Task: estimate the ML-r2SCAN result for SrAlSi5O2N7 (space group P1).
Answer: largest thickness coupling k2 7.80 %

Q: What does ML-r2SCAN give for orthorhombic Bi2Cd (space group Pna2_1)?
A: The largest thickness coupling k2 is 0.38 %.